# Output of a DFT surrogate

Calculations on Va(N)^{0} in Zr5SiN4 in R-3m, No. 166 with ML-r²SCAN yield a total magnetic moment change ΔM upon vacancy formation of -0.001 μB.
With ML-r²SCAN, we obtain for BaY4Ge4 in I4/m, No. 87 an elastic modulus c13 of 33 GPa.
With ML-r²SCAN, we obtain for Au5Sn9Si7 in P-6, No. 174 an interband imaginary permittivity ε″ at 3 eV of 17.8.
With ML-r²SCAN, we obtain for SrCa4Ir in Immm a root-mean-square Fermi velocity of 4.01 ×10⁵ m/s.